ML estimates for materials that may not exist (not simulated directly)

crystal & theory & remark & result \\
\hline
amorphous Y0.7Mg0.3O1.35 on InGaAs2 & ML-r2SCAN with hybrid band edges & a learned potential made the glass; this method failed a lab check & CBO (Y$_{0.7}$Mg$_{0.3}$O$_{1.35}$ relative to InGaAs$_2$) 2.56 eV \\
a-Be$_{0.8}$Al$_{0.2}$O$_{1.1}$ deposited on SiGe$_3$ & ML-r2SCAN with hybrid band edges & a learned potential made the glass; this method failed a lab check & CBO (Be$_{0.8}$Al$_{0.2}$O$_{1.1}$ relative to SiGe$_3$) 3.40 eV \\
a-Ho$_{0.6}$Ti$_{0.4}$O$_{1.7}$ deposited on GaSb & ML-r2SCAN with hybrid band edges & a learned potential made the glass; this method failed a lab check; 4f levels left out & CBO (Ho$_{0.6}$Ti$_{0.4}$O$_{1.7}$ relative to GaSb) 1.72 eV \\
a-Zr$_{0.6}$Hf$_{0.4}$O$_{1.71}$N$_{0.19}$ deposited on 4H-SiC & ML-r2SCAN with hybrid band edges & a learned potential made the glass; this method failed a lab check & CBO (Zr$_{0.6}$Hf$_{0.4}$O$_{1.71}$N$_{0.19}$ relative to 4H-SiC) 0.23 eV \\
a-Ge$_{0.9}$Si$_{0.1}$O$_2$ deposited on 1L-MoSe$_2$ & ML-r2SCAN with hybrid band edges & a learned potential made the glass; this method failed a lab check & CBO (Ge$_{0.9}$Si$_{0.1}$O$_2$ relative to MoSe$_2$) 0.46 eV \\
amorphous B0.9Al0.1O1.95 on GaN & ML-r2SCAN with hybrid band edges & a learned potential made the glass; this method failed a lab check & CBO (B$_{0.9}$Al$_{0.1}$O$_{1.95}$ relative to GaN) 4.58 eV \\
amorphous BaTiSe3 on Si & ML-r2SCAN with hybrid band edges & a learned potential made the glass; this method failed a lab check & CBO (BaTiSe$_3$ relative to Si) 0.94 eV \\
amorphous Ti0.8Zr0.2O2 on Si & ML-r2SCAN with hybrid band edges & a learned potential made the glass; this method failed a lab check & CBO (Ti$_{0.8}$Zr$_{0.2}$O$_2$ relative to Si) 0.18 eV \\
amorphous Zn0.8La0.2O1.1 on 4H-SiC & ML-r2SCAN with hybrid band edges & a learned potential made the glass; this method failed a lab check & CBO (Zn$_{0.8}$La$_{0.2}$O$_{1.1}$ relative to 4H-SiC) -1.41 eV \\
a-P$_{0.6}$Ga$_{0.4}$O$_{2.1}$ deposited on InP & ML-r2SCAN with hybrid band edges & a learned potential made the glass; this method failed a lab check & CBO (P$_{0.6}$Ga$_{0.4}$O$_{2.1}$ relative to InP) 3.48 eV \\
a-Nd$_{0.6}$In$_{0.4}$O$_{1.5}$ deposited on 4H-SiC & ML-r2SCAN with hybrid band edges & a learned potential made the glass; this method failed a lab check; 4f levels left out & CBO (Nd$_{0.6}$In$_{0.4}$O$_{1.5}$ relative to 4H-SiC) -1.17 eV \\
amorphous Ba0.7Si0.3O1.3 on Si & ML-r2SCAN with hybrid band edges & a learned potential made the glass; this method failed a lab check & CBO (Ba$_{0.7}$Si$_{0.3}$O$_{1.3}$ relative to Si) 1.65 eV \\
amorphous Si0.9Mg0.1O1.16N0.5 on 4H-SiC & ML-r2SCAN with hybrid band edges & a learned potential made the glass; this method failed a lab check & CBO (Si$_{0.9}$Mg$_{0.1}$O$_{1.16}$N$_{0.5}$ relative to 4H-SiC) 2.35 eV \\
a-LaTaO$_4$ deposited on Si & ML-r2SCAN with hybrid band edges & a learned potential made the glass; this method failed a lab check & CBO (LaTaO$_4$ relative to Si) 1.46 eV \\
a-Mg$_{0.7}$B$_{0.3}$O$_{0.84}$N$_{0.21}$ deposited on SiGe$_3$ & ML-r2SCAN with hybrid band edges & a learned potential made the glass; this method failed a lab check & CBO (Mg$_{0.7}$B$_{0.3}$O$_{0.84}$N$_{0.21}$ relative to SiGe$_3$) 2.44 eV \\
a-Sn$_2$In$_2$O$_7$ deposited on GaN & ML-r2SCAN with hybrid band edges & a learned potential made the glass; this method failed a lab check & CBO (Sn$_2$In$_2$O$_7$ relative to GaN) -1.34 eV \\
a-Hf$_{0.6}$Nb$_{0.4}$O$_{2.2}$ deposited on GaSb & ML-r2SCAN with hybrid band edges & a learned potential made the glass; this method failed a lab check & CBO (Hf$_{0.6}$Nb$_{0.4}$O$_{2.2}$ relative to GaSb) 1.31 eV \\
a-Ta$_{0.7}$Mg$_{0.3}$O$_{2.05}$ deposited on 4H-SiC & ML-r2SCAN with hybrid band edges & a learned potential made the glass; this method failed a lab check & CBO (Ta$_{0.7}$Mg$_{0.3}$O$_{2.05}$ relative to 4H-SiC) 0.47 eV \\
amorphous Hf0.8Y0.2O1.16N0.5 on GaN & ML-r2SCAN with hybrid band edges & a learned potential made the glass; this method failed a lab check & CBO (Hf$_{0.8}$Y$_{0.2}$O$_{1.16}$N$_{0.5}$ relative to GaN) 1.14 eV \\
a-Si$_{0.8}$B$_{0.2}$O$_{1.9}$ deposited on 4H-SiC & ML-r2SCAN with hybrid band edges & a learned potential made the glass; this method failed a lab check & CBO (Si$_{0.8}$B$_{0.2}$O$_{1.9}$ relative to 4H-SiC) 3.29 eV \\
a-Zr$_{0.8}$La$_{0.2}$O$_{1.9}$ deposited on GaN & ML-r2SCAN with hybrid band edges & a learned potential made the glass; this method failed a lab check & CBO (Zr$_{0.8}$La$_{0.2}$O$_{1.9}$ relative to GaN) 1.47 eV \\
a-Ta$_{0.8}$Nd$_{0.2}$O$_{2.3}$ deposited on Ge & ML-r2SCAN with hybrid band edges & a learned potential made the glass; this method failed a lab check; 4f levels left out & CBO (Ta$_{0.8}$Nd$_{0.2}$O$_{2.3}$ relative to Ge) 1.92 eV \\
a-Dy$_{0.7}$Lu$_{0.3}$O$_{1.5}$ deposited on 4H-SiC & ML-r2SCAN with hybrid band edges & a learned potential made the glass; this method failed a lab check; 4f levels left out & CBO (Dy$_{0.7}$Lu$_{0.3}$O$_{1.5}$ relative to 4H-SiC) -0.19 eV \\
a-P$_{0.7}$Lu$_{0.3}$O$_{2.2}$ deposited on SiGe & ML-r2SCAN with hybrid band edges & a learned potential made the glass; this method failed a lab check & CBO (P$_{0.7}$Lu$_{0.3}$O$_{2.2}$ relative to SiGe) 3.86 eV \\
a-Zn$_{0.9}$Ga$_{0.1}$Te$_{1.05}$ deposited on 4H-SiC & ML-r2SCAN with hybrid band edges & a learned potential made the glass; this method failed a lab check & CBO (Zn$_{0.9}$Ga$_{0.1}$Te$_{1.05}$ relative to 4H-SiC) 0.47 eV \\
a-Al$_{0.7}$Mg$_{0.3}$O$_{0.98}$N$_{0.25}$ deposited on 1L-MoSe$_2$ & ML-r2SCAN with hybrid band edges & a learned potential made the glass; this method failed a lab check & CBO (Al$_{0.7}$Mg$_{0.3}$O$_{0.98}$N$_{0.25}$ relative to MoSe$_2$) 2.02 eV \\
a-Ta$_{0.6}$P$_{0.4}$O$_{2.5}$ deposited on Si & ML-r2SCAN with hybrid band edges & a learned potential made the glass; this method failed a lab check & CBO (Ta$_{0.6}$P$_{0.4}$O$_{2.5}$ relative to Si) 1.02 eV \\
a-Lu$_{0.5}$Nd$_{0.5}$O$_{0.91}$N$_{0.39}$ deposited on GaN & ML-r2SCAN with hybrid band edges & a learned potential made the glass; this method failed a lab check; 4f levels left out & CBO (Lu$_{0.5}$Nd$_{0.5}$O$_{0.91}$N$_{0.39}$ relative to GaN) 0.78 eV \\
a-Sc$_2$O$_3$ deposited on InGaP$_2$ & ML-r2SCAN with hybrid band edges & a learned potential made the glass; this method failed a lab check & CBO (Sc$_2$O$_3$ relative to InGaP$_2$) 1.85 eV \\
a-Zr$_{0.8}$Nb$_{0.2}$O$_{2.1}$ deposited on 4H-SiC & ML-r2SCAN with hybrid band edges & a learned potential made the glass; this method failed a lab check & CBO (Zr$_{0.8}$Nb$_{0.2}$O$_{2.1}$ relative to 4H-SiC) -0.01 eV \\
a-Hf$_{0.9}$La$_{0.1}$O$_{1.95}$ deposited on InP & ML-r2SCAN with hybrid band edges & a learned potential made the glass; this method failed a lab check & CBO (Hf$_{0.9}$La$_{0.1}$O$_{1.95}$ relative to InP) 2.65 eV \\
a-Ta$_{0.8}$Eu$_{0.2}$O$_{2.3}$ deposited on GaN & ML-r2SCAN with hybrid band edges & a learned potential made the glass; this method failed a lab check & CBO (Ta$_{0.8}$Eu$_{0.2}$O$_{2.3}$ relative to GaN) 1.42 eV \\